A fitted model's guesses for real and hypothetical materials (not first-principles results):

BaGaSn3F in Immm by ML-r2SCAN meta-GGA → predicted energy gap 0.00 eV
Hf<sub>4</sub>Cu<sub>3</sub>Ni<sub>24</sub>B<sub>2</sub> in R-3m by ML-r2SCAN meta-GGA → predicted energy gap 0.00 eV
Sc<sub>2</sub>AgZn in Amm2 by ML-r2SCAN meta-GGA → predicted energy gap 0.00 eV
H2C5SeSO in Pna2_1 by ML-r2SCAN+rVV10 → predicted energy gap 2.22 eV
Te<sub>8</sub>As<sub>6</sub>P<sub>3</sub>S<sub>4</sub> in Pmmm by ML-r2SCAN meta-GGA → predicted energy gap 0.00 eV
SrAu2Sn2 in I4/mmm by ML-r2SCAN meta-GGA → predicted energy gap 0.00 eV
Ba7In10 in R-3m by ML-r2SCAN meta-GGA → predicted energy gap 0.00 eV
C<sub>4</sub>H<sub>2</sub>ClN<sub>3</sub>O<sub>2</sub> in Pna2<sub>1</sub> by ML-r2SCAN+rVV10 → predicted energy gap 2.98 eV